Approximate values: calculated results with some random noise added.

For reference, the approximate r2SCAN E(Ga site, 2nd In0.25Ga0.75As atomic layer) − E(main interface site) for Mn_Ga or Mn_In at the In0.25Ga0.75As/GaAs(001) interface (1.56×10¹⁴ atoms/cm²) is about 0.0 eV.
In approximate HSE06, the energy at an interstitial site in the interface with respect to the main interfacial site associated with Na as an interstitial at the interface of Si0.5Ge0.5 on Ge(001) (1.55×10¹⁴ per cm²) (remark: the alloy is an ordered stand-in) is about 0.08 eV.
Approximate r2SCAN | substitutional Mg on Ge or Si sites at the Si0.5Ge0.5/Si(110) interface (1.19×10¹⁴ atoms/cm²) (remark: another sort of site lies lower; the alloy is an ordered stand-in) | E(Si site, 2nd Si0.5Ge0.5 atomic layer) − E(main interface site) | 0.0 eV
Property: site energy when replacing silicon in the interior of Si0.25Ge0.75, with the main interface site taken as zero; system: In in place of Ge or Si at the interface of Ge on Si0.25Ge0.75(001) (1.59×10¹⁴ per cm²) (remark: the alloy is an ordered stand-in); approximate HSE06 value: about 0.11 eV.
